Surrogate-model predictions

CsCl-type PrMg(111) with a Cu3Au-type HfIr<sub>3</sub>(100) overlayer
functional: estimated r2SCAN+rVV10
interfacial work of separation: 4.17 J/m^2

cubic carbon(111) with an orthorhombic ruthenium diantimonide (010) overlayer
functional: estimated r2SCAN+rVV10
interfacial work of separation: 3.25 J/m^2

orthorhombic CaAg(010) with a tetragonal tungsten monoboride (001) overlayer
functional: estimated r2SCAN+rVV10
interfacial work of separation: 2.15 J/m^2

Zn(0001) on Ni2Si(210) (Co2Si structure)
functional: estimated r2SCAN+rVV10
remark: this method has passed no lab check, and failed one on pairs that react
interfacial work of separation: 2.27 J/m^2

tetragonal Ti<sub>5</sub>Te<sub>4</sub>(100) with a hexagonal AuSn(0001) overlayer
functional: estimated r2SCAN+rVV10
interfacial work of separation: 1.18 J/m^2

rhombohedral NaInSe<sub>2</sub>(10-14) with a cubic Ca<sub>3</sub>SnO(110) overlayer
functional: estimated r2SCAN+rVV10
interfacial work of separation: 1.07 J/m^2

trigonal magnesium bromide (0001) with an orthorhombic Ca<sub>3</sub>GeO(121) overlayer
functional: estimated r2SCAN+rVV10
interfacial work of separation: 0.4 J/m^2

tetragonal Cu<sub>2</sub>CdSiTe<sub>4</sub>(001) with an α-Ti<sub>3</sub>SiC<sub>2</sub>(10-12) overlayer
functional: estimated r2SCAN+rVV10
remark: this method failed a lab check: work of separation
interfacial work of separation: 1.3 J/m^2

P-3m1 CaMg2As2(0001) on Fm-3m CdF2(111)
functional: estimated r2SCAN+rVV10
interfacial work of separation: 1.02 J/m^2

Pm-3m YMg(100) on Pnma LaCrO3(100)
functional: estimated r2SCAN+rVV10
remark: this method failed a lab check: work of separation
interfacial work of separation: 3.05 J/m^2

cubic strontium sulfide (100) with a tetragonal zinc gallium telluride (100) overlayer
functional: estimated r2SCAN+rVV10
interfacial work of separation: 0.32 J/m^2

orthorhombic hafnium pentatelluride (010) with a cubic iron(110) overlayer
functional: estimated r2SCAN+rVV10
interfacial work of separation: 1.38 J/m^2

orthorhombic silicon diselenide (010) with a tetragonal lanthanum oxybromide (001) overlayer
functional: estimated r2SCAN+rVV10
interfacial work of separation: 0.32 J/m^2

interface between CuZn(110) and Sr-terminated strontium hafnate (101)
functional: estimated r2SCAN+rVV10
remark: this method failed a lab check: a work of adhesion's change between two substrates
interfacial work of separation: 1.05 J/m^2

cubic RuGe(110) with a cubic thorium dioxide (110) overlayer
functional: estimated r2SCAN+rVV10
interfacial work of separation: 1.03 J/m^2

tetragonal barium tungstate (001) with a B3 beryllium telluride (100) overlayer
functional: estimated r2SCAN+rVV10
interfacial work of separation: 1.17 J/m^2